compound & space group & case & method & remark & result \\
\hline
tetragonal Ba$_{21}$LaMn$_7$Zn$_7$Ag & P4mm & - & ML-r²SCAN & - & modulus of the electron spin polarization P(E$_F$) 1.7 % \\
hexagonal YAsO$_3$ & P6$_3$cm & - & ML-r²SCAN & - & constant-volume specific heat (Cv, 298 K) 0.467 J g⁻¹ K⁻¹ \\
tetragonal NdBi$_2$S$_4$Cl & P4/mmm & - & ML-r²SCAN & - & ZPVE 28.8 meV per atom \\
tetragonal ordered Mg$_{0.5}$Cd$_{0.5}$S & I4$_1$/amd & V$_\text{Cd}$ defect, in the growth regime where the defect forms most readily & ML-r2SCAN with HSE06 band edges & further charges may be stable & defect formation energy at the valence band maximum (q = +2) 0.89 eV \\
AuAlSe2 & P1 & - & ML-HSE06 & - & estimated minimum direct band gap with spin-orbit coupling 2.35 eV \\
monoclinic Ca$_2$MgScS$_4$ (calcium magnesium scandium sulfide) & P2/m & - & ML-r²SCAN & - & Debye temperature θ$_D$ 502 K \\
tetragonal La$_5$Hf$_2$Ga$_3$Pt$_2$W & P4$_2$/mnm & - & ML-r²SCAN & - & unscreened Drude plasma energy 2.21 eV \\
Co2Pd3Cu & P4/mmm & (110) surface & ML-r²SCAN & - & direction-averaged surface stress (tensile positive) 1.68 N/m \\